Estimated by a model fitted to DFT

Task: estimate the ML-estimated r²SCAN+rVV10 result for CdZnTe2 (100) [zincblende (110)] with a Ru5Si3 (110) overlayer (remark: this method failed a lab check: work of separation).
Answer: interfacial work of separation 1.8 J/m2

Task: estimate the ML-estimated r²SCAN+rVV10 result for HgCdO2 (11-1) with a Tc (10-11) overlayer (remark: this method failed a lab check: work of separation).
Answer: interfacial work of separation 2.9 J/m2

Q: What does ML-estimated r²SCAN+rVV10 give for TiSb2 (110) with an Os (10-11) overlayer?
A: The interfacial work of separation is 4.3 J/m2.

Q: What does ML-estimated r²SCAN+rVV10 give for K3AuO (110) with a TiGa3 (001) overlayer (remark: this method failed a lab check: work of separation)?
A: The interfacial work of separation is 0.4 J/m2.

Q: What does ML-estimated r²SCAN+rVV10 give for MgPd (110) with a Tm (10-11) overlayer?
A: The interfacial work of separation is 2.6 J/m2.

Task: estimate the ML-estimated r²SCAN+rVV10 result for CaPtF6 (01-12) with a ScAl3 (111) overlayer (remark: this method failed a lab check: work of separation).
Answer: interfacial work of separation 3.5 J/m2

Q: What does ML-estimated r²SCAN+rVV10 give for Rb2P3 (111) with a CuTe (001) overlayer (remark: this method failed a lab check: work of separation)?
A: The interfacial work of separation is 0.5 J/m2.

Q: What does ML-estimated r²SCAN+rVV10 give for BaMg2P2 (0001) with a hexagonal NbN (10-11) overlayer (remark: this method failed a lab check: work of separation)?
A: The interfacial work of separation is 2.2 J/m2.

Q: What does ML-estimated r²SCAN+rVV10 give for t-ZrO2 (100) with a V2AlC (10-10) overlayer (remark: this method failed a lab check: work of separation)?
A: The interfacial work of separation is 1.1 J/m2.

Task: estimate the ML-estimated r²SCAN+rVV10 result for the interface between Y (0001) and RhSi (110) (FeSi type) (remark: this method has passed no lab check, and failed one on pairs that react).
Answer: interfacial work of separation 3.5 J/m2

Task: estimate the ML-estimated r²SCAN+rVV10 result for Fm-3m KCl(100) on Pnma YCuS2(100).
Answer: interfacial work of separation 0.3 J/m2

Q: What does ML-estimated r²SCAN+rVV10 give for Cmcm TaB(111) on Pc Ag2ZnSiO4(010) (remark: this method failed a lab check: work of separation)?
A: The interfacial work of separation is 2.8 J/m2.

Q: What does ML-estimated r²SCAN+rVV10 give for cubic La (100) with a NiGe (001) overlayer?
A: The interfacial work of separation is 2.9 J/m2.

Task: estimate the ML-estimated r²SCAN+rVV10 result for SrBi2O4 (100) with a Mo5Si3 (101) overlayer (remark: this method failed a lab check: work of separation).
Answer: interfacial work of separation 1.1 J/m2

Q: What does ML-estimated r²SCAN+rVV10 give for the interface between Ba (110) and LaPO4 (010) (monazite type) (remark: this method failed a lab check: a work of adhesion's change between two substrates)?
A: The interfacial work of separation is 0.6 J/m2.

Q: What does ML-estimated r²SCAN+rVV10 give for BaMg2As2 (0001) with an AuSn (0001) overlayer (remark: this method failed a lab check: work of separation)?
A: The interfacial work of separation is 1.7 J/m2.

Task: estimate the ML-estimated r²SCAN+rVV10 result for In (001) with a PdCoO2 (01-12) overlayer.
Answer: interfacial work of separation 1.6 J/m2

Q: What does ML-estimated r²SCAN+rVV10 give for Im-3m W(110) on I4/mmm La2O2Te(102) (remark: this method failed a lab check: work of separation)?
A: The interfacial work of separation is 1.2 J/m2.

Q: What does ML-estimated r²SCAN+rVV10 give for Pbcn W2C(010) on P6422 TaSi2(10-11)?
A: The interfacial work of separation is 4.4 J/m2.

Task: estimate the ML-estimated r²SCAN+rVV10 result for CaAg (001) with a PaIr3 (100) overlayer.
Answer: interfacial work of separation 3.3 J/m2

Task: estimate the ML-estimated r²SCAN+rVV10 result for Ba4Sb2O (101) with a MgTe2 (100) overlayer.
Answer: interfacial work of separation 0.8 J/m2

Task: estimate the ML-estimated r²SCAN+rVV10 result for InTaO4 (110) with a NaBr (100) overlayer.
Answer: interfacial work of separation 0.4 J/m2

Q: What does ML-estimated r²SCAN+rVV10 give for I-42d SiO2(001) on P-4m2 Ga2AsP(001) [zincblende (100)]?
A: The interfacial work of separation is 1.1 J/m2.

Task: estimate the ML-estimated r²SCAN+rVV10 result for Cu3VS4 (100) with a LuIr2 (100) overlayer (remark: this method failed a lab check: work of separation).
Answer: interfacial work of separation 2.2 J/m2

Q: What does ML-estimated r²SCAN+rVV10 give for A15 W (111) with a V3Sn (111) overlayer?
A: The interfacial work of separation is 6.3 J/m2.

Q: What does ML-estimated r²SCAN+rVV10 give for MoC (11-20) with a TiRu (111) overlayer?
A: The interfacial work of separation is 4.4 J/m2.

Task: estimate the ML-estimated r²SCAN+rVV10 result for YB12 (100) with a Nb (100) overlayer.
Answer: interfacial work of separation 5 J/m2

Task: estimate the ML-estimated r²SCAN+rVV10 result for Cd(0001) on VB(101) (CrB structure) (remark: this method has passed no lab check, and failed one on pairs that react).
Answer: interfacial work of separation 1.9 J/m2

Task: estimate the ML-estimated r²SCAN+rVV10 result for K2O (111) with a SnSe2 (0001) overlayer.
Answer: interfacial work of separation 0.4 J/m2

Q: What does ML-estimated r²SCAN+rVV10 give for Im-3m Ta(110) on Pnma PdGe(011)?
A: The interfacial work of separation is 3.5 J/m2.

Task: estimate the ML-estimated r²SCAN+rVV10 result for CaF2 (111) with a Nd (0001) overlayer (remark: this method failed a lab check: work of separation).
Answer: interfacial work of separation 0.8 J/m2

Q: What does ML-estimated r²SCAN+rVV10 give for InP (111)A with a Li2Te (111) overlayer?
A: The interfacial work of separation is 0.7 J/m2.